{"compound": "Sr4Hf4Se3S9", "space_group": "F-43m", "method": "ML-r²SCAN+rVV10", "hole mass [m_e]": 1.1}
{"compound": "tetragonal Bi2O2Se(103) covered by cubic FeSi(110)", "method": "ML-r²SCAN+rVV10 with HSE06 band edges", "valence offset (film less substrate) [eV]": 0.7}
{"compound": "K2NpPu2S6", "space_group": "C2/m", "method": "ML-HSE", "predicted band gap [eV]": 1.9}
{"compound": "HfK2S3", "space_group": "#63", "method": "ML-r²SCAN", "mean lattice thermal conductivity with one isotope of each element at 300 K by the Boltzmann equation in r2SCAN [W/(m K)]": 1.0}
{"compound": "Ce(001) on B-ended HfB2(0001) (aluminium diboride structure)", "method": "ML-r²SCAN+rVV10", "remark": "this method failed a lab check", "work of separation [J/m²]": 5.2}
{"compound": "Mn2CeI8", "space_group": "#12", "method": "ML-r²SCAN+U and HSE06", "electronic permittivity": 4.6}
{"compound": "InMn2RbBr10", "space_group": "#7", "method": "ML-r²SCAN+U", "electron effective mass [electron masses]": 3}
{"compound": "Pb2Nd2O5", "space_group": "#56", "method": "ML-r²SCAN", "mean lattice thermal conductivity with one isotope of each element at 300 K by the Boltzmann equation in r2SCAN [W/(m K)]": 2.5}
{"compound": "Ni4Mn", "space_group": "#87", "method": "ML-GGA-PBEsol", "phonon-limited resistivity at 300 K [μΩ cm]": 7}
{"compound": "MgBi4S2", "space_group": "#127", "method": "ML-r²SCAN", "shear modulus [GPa]": 11}
{"compound": "Ga2ZnSiAs4", "space_group": "#5", "system": "temperature: 300", "method": "ML-r²SCAN", "mean lattice thermal conductivity with one isotope of each element at 300 K by the Boltzmann equation in r2SCAN [W/(m K)]": 23}
{"compound": "In3SbTe3S", "space_group": "#8", "system": "(10-1) slab", "method": "ML-r²SCAN+rVV10", "surface energy [J/m²]": 0.4}